## AgPtSr2N (space group P4/mmm)
ML-r²SCAN results
E_f: -0.60 eV per atom